Note: every value here is a machine-learned estimate of the named method's result; none was calculated or measured. Some random noise has been added.

The relaxed separation energy per unit area obtained with estimated r2SCAN for RuSi(110) coated with In(101), with 2.8e14 boron atoms per square centimetre at the boundary (remark: not checked against measurements) is 1.4 J/m^2.
Method: estimated r2SCAN; property: relaxed separation energy per unit area; structure: the TiAl(101)/CaF₂(111) junction incorporating manganese at a coverage of 0.86 ML (remark: not checked against measurements); value: 0.8 J/m^2.
Result for Ta(110) on NaCl(001) with sulfur at a dose of 1.0e15 cm^-2 trapped beneath the film (remark: not checked against measurements), estimated r2SCAN level, relaxed adhesion energy (work per area to split the interface, minimized over which surface keeps the impurity): about 0.1 J/m^2.
For a system consisting of the Pd(001)/baddeleyite-type HfO₂(111) boundary decorated with 9.2e14 atoms/cm² of nitrogen (remark: not checked against measurements), the estimated r2SCAN work of separation is about 0.0 J/m^2.
For the separation energy per unit area (after relaxation, impurity kept on the side that minimizes the energy) for Mo(110) on rutile-type SiO₂(100) with 1.2e15 fluorine atoms per square centimetre between them (remark: this method failed a lab check: a work of adhesion's change between two substrates), the estimated r²SCAN+rVV10 value is 0.2 J/m^2.
As for an overlayer of AgMg(110) on IrO₂(100) with 1.1e15 carbon atoms per square centimetre at the buried interface (remark: this method has passed no lab check, and failed one on pairs that react), the relaxed separation work with estimated r²SCAN+rVV10 comes out at about 3.0 J/m^2.
What does estimated r²SCAN+rVV10 give for the impurity-modified work of separation of a film of Nb(110) on MoO₂(010) with carbon at 2.5 atoms per nm² at the interface (remark: this method has passed no lab check, and failed one on pairs that react)? 3.0 J/m^2.
